Values estimated by a neural network for possibly hypothetical materials:

With ML-r²SCAN+rVV10, we obtain for amorphous Si49N26H25 at 2.060 g/cm³ (remark: a learned potential made the glass) a Young's modulus of 87 GPa.

Calculations on cubic NiAl(110) on an orthorhombic ScAlN2(110) [wurtzite (10-10)] substrate with ML-r²SCAN+rVV10 with HSE06 band edges (remark: this method failed a lab check) yield an n-SBH of 1.9 eV.

Calculations on Y2SeS2 (P3121) with ML-r²SCAN+rVV10 yield an estimated energy band gap of 2.3 eV.

Calculations on 1L SnO supported on Pd(100) with ML-r²SCAN+rVV10 with HSE06 band edges (remark: this method failed a lab check) yield an n-SBH of 2.1 eV.